A machine-learned model estimated all of the following values to approximate the stated functional; they are not calculations or measurements. Some random noise has been added.

The predicted pair binding energy for the Te_Se substitutional defect and the niobium adatom side by side in monolayer WSe2 (remark: all defects neutral), using estimated HSE06 hybrid DFT, is 1.03 eV.
For an Oᵢ-N_O pair in MgO (Fm3̄m, no. 225), the binding energy Eb for neutral defects (positive means attraction) expected from estimated HSE06 hybrid DFT is 1.17 eV.
For reference, the estimated HSE06 hybrid DFT complex binding energy (isolated defects minus complex) for neutral pair from neutral constituents for a N vacancy paired with a Se substitutional on N (VN–SeN) in wurtzite AlN is 1.5 eV.
The value we adopt for the estimated HSE06 hybrid DFT binding energy for neutral pair from neutral constituents (isolated defects minus complex) of a complex of an Au interstitial defect and a N interstitial defect (Au(i)–N(i)) in monoclinic ZrO2 is 1.20 eV.
Result for the H-Cl pair (Hᵢ–Cl_{O}) in Cu₂O (Pn3̄m), estimated HSE06 hybrid DFT level, complex binding energy (positive if bound) for neutral pair from neutral constituents: 1.3 eV.
The estimated HSE06 hybrid DFT binding energy (positive if they attract) (between neutral defects) for P on O's site next to interstitial Cr in anatase TiO2 (I41/amd) is 2.7 eV.
Estimated HSE06 hybrid DFT predicts the pairing energy (neutral defects, > 0 is attractive) for H replacing Sb adjacent to interstitial Li in zincblende GaSb (No. 216) to be 0.9 eV.
For reference, the estimated HSE06 hybrid DFT binding energy (cost of moving the two defects far apart, all species neutral) for aluminum occupying one Mo site next to calcium substituting for Mo in monolayer MoS2 is 1.1 eV.
The E_bind for neutral pair from neutral constituents (energy cost of separating the pair) obtained with estimated HSE06 hybrid DFT for a S interstitial defect paired with a Hf interstitial defect (S_i–Hf_i) in rutile germanium dioxide (P42/mnm, No. 136) is 1.50 eV.
The estimated HSE06 hybrid DFT value of the binding energy of the complex (neutral pair from neutral constituents, > 0 is attractive) for a nearest-neighbor Re(Ga)–Tiᵢ pair in wurtzite gallium nitride (P6₃mc) is 1.4 eV.
The binding energy (positive if they attract) (between neutral defects) that estimated HSE06 hybrid DFT assigns to Sn on Sc's site next to Te on O's site in cubic Sc2O3 (Ia-3) is 0.0 eV.
The table lists the estimated HSE06 hybrid DFT binding energy Eb (energy cost of separating the pair) for neutral pair from neutral constituents for a defect pair of an arsenic-on-oxygen substitution and a titanium monovacancy in anatase (TiO₂) as 6.2 eV.
If estimated HSE06 hybrid DFT is used for the As–Hf complex (As_Te–Hf_i) in cubic cadmium(II) telluride, the resulting binding energy Eb (neutral defects, > 0 is attractive) is 2.21 eV.
